Estimates for ideal, clean interfaces

Formula; Method; Remark; Work of separation [J/m2]
LiGa(110)/MgCu2(111) stack; ML-estimated r2SCAN+rVV10; -; 2.24
Pnma TlF3(010) on P3121 Te(10-10); ML-estimated r2SCAN+rVV10; -; 0.58
TiGa3(001)/HoTe(100) stack; ML-estimated r2SCAN+rVV10; -; 1.6
AcH2(111)/Ir4Si5(100) stack; ML-estimated r2SCAN+rVV10; -; 1.95
K2Te(111)/rhombohedral InSe(0001) stack; ML-estimated r2SCAN+rVV10; -; 0.16
Im-3m Nb(100) on R-3 Mo3Te4(10-11); ML-estimated r2SCAN+rVV10; -; 2.34
Hf(0001)–rutile-structured IrO2(101) interface; ML-estimated r2SCAN+rVV10; this method has passed no lab check, and failed one on pairs that react; 6.34
Fm-3m Rb2Se(111) on Fm-3m CaSe(100); ML-estimated r2SCAN+rVV10; -; 0.22
FeNi(101)/Na(100) stack; ML-estimated r2SCAN+rVV10; -; 1.26
RuAl2(111)/AlGaAs2(100) [zincblende (110)] stack; ML-estimated r2SCAN+rVV10; -; 1.64
RbI(110)/Lu2Ti2O7(110) stack; ML-estimated r2SCAN+rVV10; -; 0.45
Ta2N(10-10)/Pt3Si(11-1) stack; ML-estimated r2SCAN+rVV10; -; 4.08
Pt2Ge(10-10)/ZnSiO3(110) stack; ML-estimated r2SCAN+rVV10; this method failed a lab check: work of separation; 1.23
Ru(0001)/TaSi2(10-11) stack; ML-estimated r2SCAN+rVV10; -; 4.48
P42/mnm IrO2(101) on P21/c SrNb2O6(101); ML-estimated r2SCAN+rVV10; this method failed a lab check: work of separation; 1.45
Ir2Si(010)/Y2O3(110) stack; ML-estimated r2SCAN+rVV10; this method failed a lab check: work of separation; 1.34
Cmcm CrB(010) on Fdd2 Sr3As4(010); ML-estimated r2SCAN+rVV10; this method failed a lab check: work of separation; 2.56
AgLaOS(001)/ScPtSb(100) stack; ML-estimated r2SCAN+rVV10; -; 1.51
Ti2AlN(0001)/ZnGa2S4(100) stack; ML-estimated r2SCAN+rVV10; this method failed a lab check: work of separation; 2.68
I41md NbAs(103) on I41/amd Sn(110); ML-estimated r2SCAN+rVV10; -; 1.48
TiGa3(001)/CrB(021) stack; ML-estimated r2SCAN+rVV10; -; 5.47
MgAg(110)/TmOI(001) stack; ML-estimated r2SCAN+rVV10; this method failed a lab check: work of separation; 0.47
P213 PdGa(111) on Cmcm CaSO4(100); ML-estimated r2SCAN+rVV10; this method failed a lab check: work of separation; 0.46
Pm-3m ZrIr3(111) on Im-3m Nb(110); ML-estimated r2SCAN+rVV10; -; 5.14